Approximate values from a learned model for materials that may not exist (not first-principles results)

ML-r2SCAN+rVV10 gives CaCu2SiSbTe4 (space group P1) a static dielectric constant of 25.

ML-r2SCAN gives CoAg2Ir2 (space group P21/m) a shear elastic modulus of 69 GPa.

ML-r2SCAN predicts that Na3MgSiTe3Se (space group P-1) has a shear elastic modulus of 11 GPa.

ML-RPBE gives a (10-11)-oriented surface of NiTe (space group P63/mmc) a DFT-RPBE CO adsorption energy of -0.5 eV.

ML-HSE06 predicts that amorphous La19.8Si13.5Ta4.1O53.8N8.8 (remark: a learned potential made the glass) has an estimated electronic gap counting tail states of 4.5 eV.

ML-r2SCAN+rVV10 with HSE06 band edges predicts that a film of Cu(111) on Zr-terminated SrZrO3(010) has an n-type barrier height of 2.1 eV.

ML-r2SCAN and r2SCAN+rVV10 predicts that PbAu7I9 (space group P-3m1) has an ε_inf of 5.6.

ML-r2SCAN+rVV10 gives V(110) on SnO(001) (litharge structure) (remark: this method failed a lab check) a work of separation of 1.7 J/m2.

ML-r2SCAN+U predicts that RbBaLiCr3F13 (space group P21/c) has a mh of 39 m0.

ML-r2SCAN predicts that the (Fe_P + P_Fe) defect complex in Fe3PN2 (space group P-3m1) (charge: 0) has an E_f (close antisite pair) of 2.6 eV.

ML-r2SCAN predicts that amorphous La23.6Ti7Zr3.7Ta2.6O63.2 (remark: a learned potential made the glass) has a static dielectric constant of 25.

ML-r2SCAN gives the (001) surface of La3TaV2TeO14 (space group C2/c) a surface formation energy of 0.6 J/m2.